ML estimates for possibly hypothetical materials

| compound | space group | functional | remark | result |
|---|---|---|---|---|
| Lu4SbO4Cl | C2/m, monoclinic | ML-DFT-r2SCAN | - | E_f -3.18 eV per atom |
| a-Sn0.11Ge0.67Se0.22 | - | ML-r2SCAN+rVV10 | a learned potential made the glass | mass density 5.29 g cm⁻³ |
| a-Sn0.67Mg0.21Ga0.12O1.73 | - | ML-DFT-r2SCAN | a learned potential made the glass | low-frequency dielectric constant 13.7 |
| Ta0.8C0.2O2.4 on top of Ge | - | ML-r2SCAN with hybrid band edges | a learned potential made the glass; this method failed a lab check | ΔE_c (barrier for electrons) 1.62 eV |